Within ML-r2SCAN, NaMnSiO$_{3}$(OH) (P2$_{1}$2$_{1}$2$_{1}$) is found to have a linear birefringence of 0.022.
ordered In0.5Al0.5SmO3 (C2/c, No. 15) was studied in ML-r²SCAN, of the electrons alone, at long wavelengths, where its linear birefringence equals 0.046.
BeIn$_{2}$SiGe$_{2}$SeS$_{5}$ (C2/c) was studied in ML-r²SCAN and r²SCAN+rVV10, where its linear birefringence equals 0.237.
Ra3Zn5Cd2O10 (Cm) was studied in ML-HSE06, where its linear birefringence equals 0.027.
Ba$_{4}$Sc$_{4}$SiGeO$_{14}$ (Cc) was studied in ML-HSE06, where its linear birefringence equals 0.025.
Within ML-r²SCAN and r²SCAN+rVV10, Ba$_{8}$Zn$_{3}$Cd$_{21}$Te$_{4}$S$_{28}$ (C2/c) is found to have a linear birefringence of 0.050.
Within ML-HSE06, AgNb(AsO$_{4}$)$_{2}$ (C2/m) is found to have a linear birefringence of 0.098.
Within ML-r2SCAN, Ba2MgGe2O7 (P-421m) is found to have a linear birefringence of 0.023.
Within ML-HSE06, La$_{4}$V$_{2}$O$_{11}$ (P-1) is found to have a linear birefringence of 0.049.
Sr$_{2}$Cr$_{2}$O$_{5}$ (Ima2) was studied in ML-HSE06, where its linear birefringence equals 0.154.
Ba$_{2}$InAsTe$_{2}$ (Pnma) was studied in ML-HSE06, where its linear birefringence equals 0.169.
La$_{3}$(SO$_{6}$)(BO$_{3}$) (P6$_{3}$) was studied in ML-r2SCAN, where its linear birefringence equals 0.024.